Surrogate-model predictions

Within estimated r2SCAN+rVV10, NbAu2(10-10)/platinum silicide (101) is found to have a separation work of 3.75 J m-2.
diplatinum silicide (112)/orthorhombic calcium stannate (100) was studied in estimated r2SCAN+rVV10 (remark: this method failed a lab check: work of separation), where its separation work equals 1.73 J m-2.
Within estimated r2SCAN+rVV10, ruthenium(10-11)/niobium diarsenide (20-1) is found to have a separation work of 3.94 J m-2.
iridium oxide (110)/PdHg(110) was studied in estimated r2SCAN+rVV10, where its separation work equals 1.57 J m-2.
TaNi2(001)/ZrRu(110) was studied in estimated r2SCAN+rVV10, where its separation work equals 4.39 J m-2.
Within estimated r2SCAN+rVV10, LaNi2(100)/barium bismuthate (010) (remark: this method failed a lab check: work of separation) is found to have a separation work of 3.26 J m-2.
P63/mmc Tc(0001) on Pm-3n Nb3Sn(111) was studied in estimated r2SCAN+rVV10, where its separation work equals 4.24 J m-2.
calcium carbonate (0001)/sodium phosphide (10-10) was studied in estimated r2SCAN+rVV10, where its separation work equals 0.7 J m-2.
Within estimated r2SCAN+rVV10, platinum(111) on top of calcium titanate (100) (remark: this method failed a lab check: a work of adhesion's change between two substrates) is found to have an ideal work of separation (W_sep) of 1.11 J m-2.
Within estimated r2SCAN+rVV10, nickel monoaluminide (110) on top of niobium carbide (001) (remark: this method has passed no lab check, and failed one on pairs that react) is found to have an ideal work of separation (W_sep) of 2.19 J m-2.
Within estimated r2SCAN+rVV10, nickel arsenide (10-10)/strontium pyrotantalate (010) (remark: this method failed a lab check: work of separation) is found to have a separation work of 0.34 J m-2.
trinickel silicide (110)/diplatinum silicide (112) was studied in estimated r2SCAN+rVV10, where its separation work equals 3.69 J m-2.
Pm-3m TiRe(110) on R-3m RbDyO2(10-14) was studied in estimated r2SCAN+rVV10 (remark: this method failed a lab check: work of separation), where its separation work equals 1.4 J m-2.
I4/mmm TiAl3(001) on Pnma MoO3(100) was studied in estimated r2SCAN+rVV10 (remark: this method failed a lab check: work of separation), where its separation work equals 3.1 J m-2.
niobium phosphide (001)/cadmium diphosphide (100) was studied in estimated r2SCAN+rVV10 (remark: this method failed a lab check: work of separation), where its separation work equals 2.45 J m-2.
ZrGeTe4(010)/magnesium aluminate (110) was studied in estimated r2SCAN+rVV10, where its separation work equals 0.44 J m-2.